Neural-network predictions for known or invented materials (not first-principles results)

[ML-r2SCAN] dilanthanum triselenide (101) (P-42_1c): ionization potential = 5.3 eV
[ML-r2SCAN] K6Rb2BaTe5 (R-3m), (0001) surface: ionization potential = 3.0 eV
[ML-r2SCAN] TmSc3O6 (331) (F-43m) (remark: 4f levels left out): ionization potential = 5.6 eV
[ML-r2SCAN] Ho3Au3Sb4 (321) (I-43d) (remark: 4f levels left out): ionization potential = 4.5 eV
[ML-r2SCAN+rVV10] KAcP2Se6 (110) (Pbam): ionization potential = 5.2 eV
[ML-r2SCAN+rVV10] ScAs3O9 (R-3m), (10-14) surface: ionization potential = 7.5 eV
[ML-r2SCAN+U] HfTiZn3Ni3O10 (101) (Pm): ionization potential = 5.5 eV
[ML-r2SCAN+U] Sr2FeUO6 (P21/c), (101) surface: ionization potential = 3.6 eV
[ML-r2SCAN] distrontium silicide (001) (Pnma): ionization potential = 2.4 eV
[ML-r2SCAN+U] Sr2LuMn2FeO9 (0001) (P-3c1): ionization potential = 4.7 eV
[ML-r2SCAN] BaAcScZrO6 (C2/m), (11-1) surface: ionization potential = 4.9 eV
[ML-r2SCAN+rVV10] ZrTaV2O9I (100) (P4/n): ionization potential = 7.1 eV
[ML-r2SCAN] Na5SbO5 (C2/m), (010) surface: ionization potential = 4.2 eV
[ML-r2SCAN+rVV10] CsErS2 (P21/c), (010) surface (remark: 4f levels left out): ionization potential = 4.3 eV
[ML-r2SCAN+rVV10] CuTiPS5 (P-1), (001) surface: ionization potential = 6.0 eV
[ML-r2SCAN] Dy3NiAlSe7 (10-10) (P6_3) (remark: 4f levels left out): ionization potential = 5.7 eV
[ML-r2SCAN+rVV10] Ge3SiS8 (110) (P-42m): ionization potential = 6.1 eV
[ML-r2SCAN+rVV10] Li2BeGeS4 (010) (Pmn2_1): ionization potential = 6.1 eV
[ML-r2SCAN] KNa(OH)2 (I4/mcm), (310) surface: ionization potential = 4.1 eV
[ML-r2SCAN] Ac2BiO2 (11-1) (P2_1/c): ionization potential = 2.9 eV
[ML-r2SCAN] Ba3Ca2Ge2N6 (100) (C2/m): ionization potential = 2.1 eV
[ML-r2SCAN+U+rVV10] V3O5 (P2/c), (001) surface: ionization potential = 5.2 eV
[ML-r2SCAN+rVV10] SrAg2SnS4 (I-42m), (100) surface: ionization potential = 5.6 eV
[ML-r2SCAN] LaAsO3 (010) (P2_1/c): ionization potential = 5.8 eV
[ML-r2SCAN] ScInCo2O6 (P-1), (01-1) surface: ionization potential = 5.4 eV
[ML-r2SCAN+rVV10] W6OAu3Cl7 (01-18) (R32): ionization potential = 5.4 eV
[ML-r2SCAN+rVV10] CsAgAl6O4N4 (010) (C222): ionization potential = 1.3 eV
[ML-r2SCAN] potassium orthomolybdate (311) (Fd-3m): ionization potential = 5.7 eV
[ML-r2SCAN+rVV10] Sr2PdS3 (001) (Immm): ionization potential = 4.1 eV
[ML-PBEsol] KRaScWO6 (100) (F-43m): ionization potential = 4.1 eV
[ML-r2SCAN] samarium dioxymonocarbonate (010) (Pbcn) (remark: 4f levels left out): ionization potential = 6.3 eV
[ML-r2SCAN] Si3P4 (001) (I-42m): ionization potential = 5.4 eV